These calculated values have been blurred a little, so none is exact

monoclinic ZrO2 (P21/c), Si on Zr's site next to Sr on Zr's site; approximate hybrid DFT (HSE06) (remark: the host may rearrange around Si_Zr–Sr_Zr(0); the host may rearrange around Sr_Zr(0)); pair binding energy (energy cost of separating the pair) for Si<sub>Zr</sub> (q = 0) + Sr<sub>Zr</sub> (q = 0) → (Si<sub>Zr</sub>-Sr<sub>Zr</sub>) (q = 0): 1.06 eV
orthorhombic HfO<sub>2</sub> (hafnia) (Pca2<sub>1</sub>, No. 29), F-Ti pair (F<sub>O</sub>–Ti<sub>Hf</sub>); approximate hybrid DFT (HSE06); pair binding energy (energy cost of separating the pair) for F<sub>O</sub> (q = +1) + Ti<sub>Hf</sub> (q = +1) → (F<sub>O</sub>-Ti<sub>Hf</sub>) (q = +2): -0.18 eV